Predictions of a model fitted to DFT for materials that may not exist (not simulated directly)

ML-r2SCAN+U+rVV10 predicts that TiRbI₃ (space group P6₃mc) has a net magnetization of 0.00 μ_B/atom. ML-r2SCAN meta-GGA gives SnIrAs (space group P6₂22) a net magnetization of 0.00 μ_B/atom. ML-r2SCAN meta-GGA gives OCr₃Al₂C₂ (space group P3m1) a net magnetization of 0.00 μ_B/atom. ML-r2SCAN meta-GGA gives Nb₄TaSr₂O₉ (space group P4/mmm) a net magnetization of 0.00 μ_B/atom. ML-r2SCAN+rVV10 predicts that RhBi₃Ag₂SrNa₂ (space group Pmn2₁) has a net magnetization of 0.00 μ_B/atom. ML-r2SCAN+U+rVV10 predicts that Tl2CoF6 (space group C2/m) has a net magnetization of 0.00 μ_B/atom. ML-r2SCAN meta-GGA predicts that RuCa (space group C2) has a net magnetization of 0.00 μ_B/atom. ML-r2SCAN meta-GGA predicts that BiNiPd (space group I4mm) has a net magnetization of 0.00 μ_B/atom.